Machine-learning estimates, not calculations

{"compound": "cubic hafnium carbide (100)/cubic YAg(110) junction", "method": "ML-estimated r²SCAN+rVV10", "ideal work of separation [J/m²]": 2.03}
{"compound": "cubic ThRh₃(100)/cubic palladium(100) junction", "method": "ML-estimated r²SCAN+rVV10", "ideal work of separation [J/m²]": 4}
{"compound": "F-43m SiGe(110) on Fm-3m Ar(100)", "method": "ML-estimated r²SCAN+rVV10", "ideal work of separation [J/m²]": 0.1}
{"compound": "monoclinic Ta₆S(10-1)/rhombohedral calcium cyanamide (01-12) junction", "method": "ML-estimated r²SCAN+rVV10", "remark": "this method failed a lab check: work of separation", "ideal work of separation [J/m²]": 1.07}
{"compound": "molybdenum(110) bonded to divanadium carbide (110)", "method": "ML-estimated r²SCAN+rVV10", "remark": "this method has passed no lab check, and failed one on pairs that react", "ideal work of separation [J/m²]": 4.66}
{"compound": "Ir(001) on O-ended PtCoO2(01−11) (delafossite structure)", "method": "ML-estimated r²SCAN+rVV10", "remark": "this method has passed no lab check, and failed one on pairs that react", "ideal work of separation [J/m²]": 2.9}
{"compound": "cubic rhodium silicide (110)/tetragonal barium titanate (100) junction", "method": "ML-estimated r²SCAN+rVV10", "remark": "this method failed a lab check: work of separation", "ideal work of separation [J/m²]": 1.58}
{"compound": "cubic rhodium(110)/tetragonal titanium aluminide (001) junction", "method": "ML-estimated r²SCAN+rVV10", "ideal work of separation [J/m²]": 5.99}
{"compound": "cubic dirhodium phosphide (111)/monoclinic tantalum triselenide (10-1) junction", "method": "ML-estimated r²SCAN+rVV10", "ideal work of separation [J/m²]": 0.91}
{"compound": "I4/m Ti4O5(101) on P41212 TeO2(110)", "method": "ML-estimated r²SCAN+rVV10", "remark": "this method failed a lab check: work of separation", "ideal work of separation [J/m²]": 3.93}
{"compound": "hexagonal tantalum digermanide (10-11)/cubic boron nitride (100) junction", "method": "ML-estimated r²SCAN+rVV10", "remark": "this method failed a lab check: work of separation", "ideal work of separation [J/m²]": 2.64}
{"compound": "P63/mmc CrSb(0001) on P4/nmm CuMnAs(100)", "method": "ML-estimated r²SCAN+rVV10", "ideal work of separation [J/m²]": 2.14}
{"compound": "tetragonal V₈N(100)/hexagonal Zr₅Al₃C(0001) junction", "method": "ML-estimated r²SCAN+rVV10", "ideal work of separation [J/m²]": 4.12}
{"compound": "tetragonal NbGa₃(001)/orthorhombic cobalt monoboride (110) junction", "method": "ML-estimated r²SCAN+rVV10", "ideal work of separation [J/m²]": 3.71}
{"compound": "cubic NdPt₂(110)/cubic Co₂FeGa(100) junction", "method": "ML-estimated r²SCAN+rVV10", "ideal work of separation [J/m²]": 3.5}
{"compound": "Pm-3m ThTe(100) on Pbam Ru5Si3(100)", "method": "ML-estimated r²SCAN+rVV10", "ideal work of separation [J/m²]": 5.14}
{"compound": "hexagonal Pt₂Si₃(0001)/tetragonal Ba₂ZrS₄(001) junction", "method": "ML-estimated r²SCAN+rVV10", "remark": "this method failed a lab check: work of separation", "ideal work of separation [J/m²]": 1.05}
{"compound": "Fddd Sc2Se3(001) on P-4m2 CdZnTe2(100) [zincblende (110)]", "method": "ML-estimated r²SCAN+rVV10", "ideal work of separation [J/m²]": 0.38}
{"compound": "P42/mnm IrO2(100) on Pm-3n Nb3Au(100)", "method": "ML-estimated r²SCAN+rVV10", "ideal work of separation [J/m²]": 5.63}
{"compound": "tetragonal SrGa₄(101)/tetragonal Ca₂ZnN₂(001) junction", "method": "ML-estimated r²SCAN+rVV10", "remark": "this method failed a lab check: work of separation", "ideal work of separation [J/m²]": 1.2}
{"compound": "P4/mmm NbIr(101) on P63/mmc Ti(10-10)", "method": "ML-estimated r²SCAN+rVV10", "ideal work of separation [J/m²]": 4.69}
{"compound": "hexagonal AlTi₄N₃(0001)/hexagonal thallium(10-11) junction", "method": "ML-estimated r²SCAN+rVV10", "ideal work of separation [J/m²]": 2.46}
{"compound": "Pm-3m HoTl(111) on P6/mmm FeSn(0001)", "method": "ML-estimated r²SCAN+rVV10", "ideal work of separation [J/m²]": 2.89}
{"compound": "cubic Co₂MnSi(110)/cubic thallium chloride (100) junction", "method": "ML-estimated r²SCAN+rVV10", "remark": "this method failed a lab check: work of separation", "ideal work of separation [J/m²]": 0.56}